Read every value below as a machine-learned estimate of what the stated method would give, not as a calculation or measurement. Some random noise has been added.

The entry for α-Ge containing the H_i defect attached to a vacancy whose nearest neighbours include two N (remark: all defects neutral) records the ML-DFT-HSE06 incremental interstitial binding energy as 2.6 eV.
[ML-r2SCAN+rVV10] The relaxed work of adhesion for the interface between CuAu (101) and 4H-type SiC (11-20) containing an amount of C equivalent to 0.62 ML (remark: this method failed its lab check) is about 1.2 J m-2.
Here the interfacial segregation energy (energy at the preferred interface site, taking the semiconductor interior as zero) for the Fe_i defect at the boundary between Ge (111) and a film of Tl (remark: an idealized interface) is given by ML-DFT-r2SCAN as -1.3 eV.
In the ML-DFT-HSE06 description of an interstitial Hf atom attached to the dopant-decorated vacancy Bi3V in α-germanium (remark: all defects neutral), the interstitial trapping energy is 1.7 eV.
ML-DFT-r2SCAN | the MoNi4/Ge (100) heterointerface hosting the Cl_i defect (remark: an idealized interface) | segregation energy | about -2.5 eV
As for the defect in diamond cubic Si (Fd-3m) made by adding F at an interstitial site to the vacancy-centred Te4V cluster (remark: all defects neutral), the binding energy of the added interstitial with ML-DFT-HSE06 comes out at about 0.90 eV.
For the Se_Te–Na_Cd complex in zinc-blende cadmium telluride, the complex binding energy (> 0 is attractive) for neutral pair from neutral constituents expected from ML-DFT-HSE06 is 0.5 eV.
Note on the Zn_i defect located at the Si (110)/Lu boundary (remark: an idealized interface): segregation energy (final minus initial energy as the dopant leaves the semiconductor interior for the best interface site) with ML-DFT-r2SCAN is about -2.50 eV.
Entry for In on the Si sublattice at an interface site in the Os/Si (110) stack (remark: an idealized interface): ML-DFT-r2SCAN interfacial dopant segregation energy = about -1.1 eV.
The neutral-interstitial binding energy that ML-DFT-HSE06 assigns to N at an interstitial site bound to a vacancy with four Al on neighbouring lattice sites in diamond cubic silicon is about 5.2 eV.
What does ML-DFT-r2SCAN give for the minimum segregation energy (interface minus semiconductor interior, at the most favourable site) of the Zr interstitial at the buried interface of IrSn2 (relaxed from COD 9009019)-covered Ge (110) (remark: an idealized interface)? about -2.70 eV.
ML-DFT-HSE06 puts the complex binding energy for neutral pair from neutral constituents (energy released on pairing) for the In_{Si}-Sr_{Ge} associate in zinc blende Si₀.₅Ge₀.₅ (F4̄3m, no. 216, an ordered alloy) at about 0.69 eV.
For the defect in germanium made by adding Pt at an interstitial site to a vacancy decorated with two As on adjacent substitutional sites, the ML-DFT-HSE06 neutral-interstitial binding energy is about 3.20 eV.
